Surrogate-model predictions

wurtzite ZnO (space group P63mc), nearest-neighbor pair of zirconium on the zinc site and molybdenum at a zinc site
functional: ML-HSE06
remark: shallow levels aren't counted
thermodynamic +5/+4 level above the valence band: 0.31 eV